Q: What does ML-r²SCAN+rVV10 give for a dilute solid solution of indium in Bi (#166)?
A: The heat of solution from its element is 0.29 eV.

Task: estimate the ML-HSE06 + spin-orbit coupling result for the GaSb0.6875As0.3125/Al0.6875Ga0.3125As0.25Sb0.75 interface grown on Al0.375Ga0.625Sb(001) (remark: this method failed a lab check).
Answer: hole barrier from the first layer into the second 0.33 eV

Q: What does ML-r²SCAN with HSE06 band edges give for N vacancy in NiNb2N4 (P2/c) (in the growth that favours it most) (remark: further charges may be stable)?
A: The formation energy with Fermi level in mid gap is 0.56 eV.

Q: What does ML-r2SCAN meta-GGA give for Ag2PoF6 (#71)?
A: The formation energy is -1.81 eV/atom.

Q: What does ML-r2SCAN meta-GGA give for NaK2BO3 (#5) (at T = 300 K)?
A: The isotopically pure lattice thermal conductivity is 1.21 W/(m K).

Q: What does ML-r2SCAN meta-GGA give for the (11-26) face of MnK4F6 (#167) (from the bulk band edges)?
A: The ionization energy is 3.45 eV.

Q: What does ML-r²SCAN on a learned potential's paths give for V(Pd) migration in Pd2MnMo2 (#71) (path: the easiest)?
A: The migration barrier is 1.21 eV.

Task: estimate the ML-r²SCAN+rVV10 with HSE06 band edges result for the Ir(110)/ML WSSe (S side down) junction (remark: this method failed a lab check).
Answer: electron barrier 0.78 eV

Task: estimate the ML-r²SCAN+rVV10 with HSE06 band edges result for an interstitial H atom in CuYBaTe3 (#63) (remark: further charges may be stable).
Answer: transition level above valence band (0/-1) 0.67 eV

Task: estimate the ML-r2SCAN meta-GGA result for Ti and Al on each other's sites in AlTi (Fd-3m) (charge: 0).
Answer: energy to exchange two nearby atoms 1.26 eV

Q: What does ML-r²SCAN+rVV10 with HSE06 band edges give for a NiAl(110)/Sc2Si2O7(111) (thortveitite type) stack?
A: The electron barrier is 2.01 eV.

Q: What does ML-r2SCAN meta-GGA give for IrTl2Se (#194) (remark: without LO-TO splitting)?
A: The highest zone-center phonon frequency is 195 cm-1.

Task: estimate the ML-r2SCAN meta-GGA result for amorphous In0.56Al0.21La0.11Bi0.12O1.5 (remark: a learned potential made the glass).
Answer: static dielectric constant 17.2

Task: estimate the ML-r²SCAN+rVV10 with HSE06 band edges result for I-42d AgInTe2(110) on Pm-3m SrTiO3(100), fit 2.
Answer: valence offset (film less substrate) 2.48 eV

Q: What does ML-r²SCAN with HSE06's shift give for amorphous La0.64Zr0.36OxNy (N/(N+O) = 0.3) (remark: a learned potential made the glass; this method failed a lab check)?
A: The predicted Tauc gap is 3.23 eV.

Q: What does ML-r2SCAN meta-GGA give for Cr5AlSe8 (#216)?
A: The shear modulus is 32.7 GPa.